Estimated by a model fitted to DFT

Q: What does surrogate r2SCAN meta-GGA give for migration of the Nb_C–v_C pair in diamond-cubic carbon in No. 227 (doubly negative)?
A: The migration barrier is 8.33 eV.